Neural-network predictions for materials that may not exist

ML-r²SCAN run on In6CrO12 (space group P2_1/c) finished: hole mass = 4.8 m0
ML-r²SCAN+rVV10 run on NaAuCl6 (space group C2/m) finished: hole mass = 2.73 m0
ML-r²SCAN run on Ba2Ga3Te6O16F5 (space group P4/mbm) finished: hole mass = 4.3 m0
ML-r²SCAN+rVV10 run on PoCl3F (space group C2/m) finished: hole mass = 2.52 m0
ML-r²SCAN+rVV10, without spin-orbit coupling, averaged at 300 K, over all directions run on Mg2ZnBe2Te5 (space group Cc) finished: ⟨mh*⟩ = 0.63 m0
ML-r²SCAN+U run on LuCu6Ta7O22 (space group P2/c) finished: hole mass = 8.0 m0
ML-r²SCAN run on Cu2NiSn3S8 (space group R-3m) finished: hole mass = 1.36 m0
ML-r²SCAN+rVV10 run on C3H6KO7Pa (space group Cc) finished: hole mass = 8.5 m0